orthorhombic Lu2 O4 Sr1 (Pnma) (300 K) was studied in ML-r2SCAN, where its phonon frequency at which cumulative κ_lat reaches 50% of the total equals 62.7 cm-1.

La2Zr6SnRh4Au (R-3) was studied in ML-r2SCAN, where its total solar absorptance of an opaque surface equals 43.5 %.